# Approximate values from a learned model for possibly hypothetical materials (not simulated directly)

With ML-DFT (r2SCAN), we obtain for the (210) surface of Tl2Ge2O5 [Fm-3] an E_vac − E_VBM of 5.66 eV.
Calculations on a (010)-oriented orthorhombic GaAl7Sb8 surface [Ccc2, no. 37] with ML-DFT (r2SCAN) yield an E_vac − E_VBM of 4.99 eV.
With ML-r2SCAN+rVV10, we obtain for a (131)-oriented orthorhombic RaHfSe3 surface [Cmmm, no. 65] an E_vac − E_VBM of 5.29 eV.
Calculations on a (001)-oriented monoclinic KTmGeS4 surface [P21, no. 4] with ML-DFT (r2SCAN) (remark: 4f levels left out) yield an E_vac − E_VBM of 4.31 eV.
With ML-DFT (r2SCAN), we obtain for the (010) surface of Mg2GeS4 [Cmcm] an E_vac − E_VBM of 6.63 eV.
Calculations on a (001)-oriented inverse spinel Zn2SnO4 surface [P4122, no. 91] with ML-DFT (r2SCAN) yield an E_vac − E_VBM of 6.19 eV.
Calculations on a (110)-oriented cubic BeS surface [F-43m, no. 216] with ML-DFT (r2SCAN) yield an E_vac − E_VBM of 6.73 eV.
With ML-DFT (r2SCAN), we obtain for a (102)-oriented orthorhombic HfNbN3 surface [Pnma, no. 62] an E_vac − E_VBM of 5.92 eV.
Calculations on a (02-21)-oriented trigonal BaNbVO6 surface [P3, no. 143] with ML-DFT (r2SCAN) yield an E_vac − E_VBM of 7.01 eV.
Calculations on a (10-1)-oriented monoclinic SiPN3 surface [P21, no. 4] with ML-r2SCAN+rVV10 yield an E_vac − E_VBM of 7.14 eV.
Calculations on a (010)-oriented orthorhombic MgSiSbP surface [Pbca, no. 61] with ML-DFT (r2SCAN) yield an E_vac − E_VBM of 4.86 eV.
Calculations on a (010)-oriented orthorhombic TlCuHfSe3 surface [Cmcm, no. 63] with ML-DFT (r2SCAN) yield an E_vac − E_VBM of 3.84 eV.
Calculations on the (0001) surface of CsSbO3 [P6322] with ML-r2SCAN+rVV10 yield an E_vac − E_VBM of 3.93 eV.
Calculations on a (101)-oriented orthorhombic KBaVO4 surface [Pnma, no. 62] with ML-DFT (r2SCAN) yield an E_vac − E_VBM of 5.28 eV.
Calculations on the (100) surface of TbV8Cr3O28 [P21] with ML-r2SCAN+rVV10 (remark: 4f levels left out) yield an E_vac − E_VBM of 7.64 eV.
Calculations on a (0001)-oriented trigonal K3Na2SnAs3 surface [P-3c1, no. 165] with ML-r2SCAN+rVV10 yield an E_vac − E_VBM of 2.50 eV.